Formula, Symmetry, Functional, Sunlight absorbed by an opaque piece [%]
Mg3In13, Amm2, ML-DFT-r2SCAN, 10
CaRhAuPt2, P4/nmm, ML-DFT-r2SCAN, 35
Ca2CoInC, P-3m1, ML-DFT-r2SCAN, 44
Sr2PtAl3, P63/mmc, ML-DFT-r2SCAN, 46
Zr2BC, Cmcm, ML-DFT-r2SCAN, 52
Cu4InGa, F-43m, ML-DFT-r2SCAN, 25
NbPt12Ge3, P4/mmm, ML-DFT-r2SCAN, 42
Ti2Co2Au, P4/mbm, ML-DFT-r2SCAN, 42
Sc6PdSi2, P-62m, ML-DFT-r2SCAN, 49
TiNbSnC, P63mc, ML-DFT-r2SCAN, 44
Ti4Nb4In4B3C, P1, ML-DFT-r2SCAN, 46
LaMgBe6, P4/mmm, ML-DFT-r2SCAN, 38
Cr2AsP, Pbcm, ML-DFT-r2SCAN, 51
Fe2Ni2Pt, Immm, ML-DFT-r2SCAN, 35
Sc24TiNb5Al6Pt5, P4mm, ML-DFT-r2SCAN, 41
Hf3Sc2P2Pd2Au2, P3m1, ML-DFT-r2SCAN, 49